Predictions of a model fitted to DFT for possibly hypothetical materials (not calculations)

## Ag(111) on Si2N2O(110) (sinoite structure)
ML-r2SCAN+rVV10 with HSE06 band edges results
Schottky barrier Φ_n: 4.32 eV

## Tl(0001) on Sr2TiO4(001) (K2NiF4 structure)
ML-r2SCAN+rVV10 with HSE06 band edges results
Schottky barrier Φ_n: 0.93 eV

## PbO (001) (litharge type) covered by Rh (001)
ML-r2SCAN+rVV10 with HSE06 band edges results
Schottky barrier Φ_n: 0.85 eV

## SnO₂ (101) (rutile type) covered by In (101)
ML-r2SCAN+rVV10 with HSE06 band edges results
Schottky barrier Φ_n: -0.29 eV

## YAlO₃ (001) (orthorhombic perovskite type) covered by Ag (111)
ML-r2SCAN+rVV10 with HSE06 band edges results
Schottky barrier Φ_n: 3.61 eV

## Rh(001) on CdF2(110) (fluorite structure)
ML-r2SCAN+rVV10 with HSE06 band edges results
Schottky barrier Φ_n: 0.87 eV

## KCl (001) (rock salt type) covered by Pt (111)
ML-r2SCAN+rVV10 with HSE06 band edges results
Schottky barrier Φ_n: 3.73 eV

## CaF₂ (110) (fluorite type) covered by Cu (001)
ML-r2SCAN+rVV10 with HSE06 band edges results
Schottky barrier Φ_n: 4.24 eV

## Cu3Au(111) on CeO2(110) (fluorite structure)
ML-r2SCAN+rVV10 with HSE06 band edges results
Schottky barrier Φ_n: 0.99 eV

## ZnF₂ (100) (rutile type) covered by Ta (110)
ML-r2SCAN+rVV10 with HSE06 band edges results
Schottky barrier Φ_n: 1.31 eV

## CaO (110) (rock salt type) covered by Pt (001)
ML-r2SCAN+rVV10 with HSE06 band edges results
Schottky barrier Φ_n: 2.71 eV

## Pt(111) on TiO2(001) (anatase structure)
ML-r2SCAN+rVV10 with HSE06 band edges results
Schottky barrier Φ_n: 0.76 eV